formula, space group, method, unscreened plasma energy (minimum over polarisation directions) [eV]
trigonal LuSrN, #156, ML-r2SCAN+rVV10, 1.37
monoclinic Hf₄Sb₂Te₅As₇, #12, ML-r2SCAN+rVV10, 0.92